compound; functional; remark; energy of formation [eV atom⁻¹]
amorphous Al56Sc27Ta12Si5 oxide; ML-r2SCAN; a learned potential made the glass; -3.23
non-crystalline S-As (16 at.% As, balance S); ML-r2SCAN+D3; a learned potential made the glass; 0.02
amorphous Ga36Te9S55; ML-r2SCAN+D3; a learned potential made the glass; -0.59
non-crystalline lanthanum silicon strontium oxide (La0.7Si0.16Sr0.14O1.51); ML-r2SCAN; a learned potential made the glass; -3.42
La18.8Si10.8Mg10.4O60.1 glass; ML-r2SCAN; a learned potential made the glass; -3.34
non-crystalline S-Ga-Si (31 at.% Ga and 10 at.% Si, balance S); ML-r2SCAN+D3; a learned potential made the glass; -0.69
amorphous Ge25Si10Te51Se14; ML-r2SCAN+D3; a learned potential made the glass; -0.02
non-crystalline S-As-Si (33 at.% As and 13 at.% Si, balance S); ML-r2SCAN+D3; a learned potential made the glass; -0.27
non-crystalline magnesium lanthanum aluminum oxide (Mg0.71La0.16Al0.13O1.145); ML-r2SCAN; a learned potential made the glass; -2.97
non-crystalline Te-Sb-Si-Ge (28 at.% Sb, 19 at.% Si and 10 at.% Ge, balance Te); ML-r2SCAN+D3; a learned potential made the glass; 0.06
non-crystalline aluminum silicon oxide (Al0.8Si0.2O1.6); ML-r2SCAN; a learned potential made the glass; -3.07
non-crystalline Se-Ge-Ga (8 at.% Ge and 4 at.% Ga, balance Se); ML-r2SCAN+D3; a learned potential made the glass; -0.04
amorphous S83Sc17 oxide; ML-r2SCAN; a learned potential made the glass; -2.30
non-crystalline SiLaON (27.4 at.% Si, 8.7 at.% La, 56.3 at.% O and 7.7 at.% N); ML-r2SCAN; a learned potential made the glass; -2.86
non-crystalline SiLaON (19.7 at.% Si, 19.7 at.% La, 43.6 at.% O and 17 at.% N); ML-r2SCAN; a learned potential made the glass; -2.80
amorphous Si41Y31Mg28 oxynitride with 8% N; ML-r2SCAN; a learned potential made the glass; -3.07
non-crystalline SiSrYON (23.6 at.% Si, 11.1 at.% Sr, 3.4 at.% Y, 58.8 at.% O and 3.1 at.% N); ML-r2SCAN; a learned potential made the glass; -3.03
amorphous As67Ge11S22; ML-r2SCAN+D3; a learned potential made the glass; 0.03
amorphous Si10Se67Te23; ML-r2SCAN+D3; a learned potential made the glass; -0.04
non-crystalline Se-Sb-S (18 at.% Sb and 18 at.% S, balance Se); ML-r2SCAN+D3; a learned potential made the glass; 0.00
amorphous Ti45La32Ta14Si9 oxide; ML-r2SCAN; a learned potential made the glass; -3.18
amorphous Si80Sr15Sc5 oxynitride with 14% N; ML-r2SCAN; a learned potential made the glass; -2.72
non-crystalline SiMgON (30.6 at.% Si, 7.7 at.% Mg, 47.5 at.% O and 14.2 at.% N); ML-r2SCAN; a learned potential made the glass; -2.42
non-crystalline SiMgTiON (23.2 at.% Si, 16.6 at.% Mg, 1.7 at.% Ti, 42.7 at.% O and 15.8 at.% N); ML-r2SCAN; a learned potential made the glass; -2.39
non-crystalline silicon tantalum oxide (Si0.8Ta0.2O2.1); ML-r2SCAN; a learned potential made the glass; -2.92
non-crystalline silicon yttrium titanium oxide (Si0.64Y0.28Ti0.08O1.86); ML-r2SCAN; a learned potential made the glass; -3.17
non-crystalline Se-Ge-Sb (32 at.% Ge and 4 at.% Sb, balance Se); ML-r2SCAN+D3; a learned potential made the glass; -0.17
non-crystalline Se-Ga-Ge-Sb (11 at.% Ga, 10 at.% Ge and 8 at.% Sb, balance Se); ML-r2SCAN+D3; a learned potential made the glass; -0.23
non-crystalline magnesium aluminum titanium oxide (Mg0.55Al0.36Ti0.09O1.27); ML-r2SCAN; a learned potential made the glass; -2.97
non-crystalline SiYON (27.7 at.% Si, 7.4 at.% Y, 61.7 at.% O and 3.2 at.% N); ML-r2SCAN; a learned potential made the glass; -2.97
non-crystalline Se-Te-Ge-As-Ga (25 at.% Te, 24 at.% Ge, 17 at.% As and 9 at.% Ga, balance Se); ML-r2SCAN+D3; a learned potential made the glass; -0.09
amorphous Rh63Al37 oxide; ML-r2SCAN; a learned potential made the glass; -2.26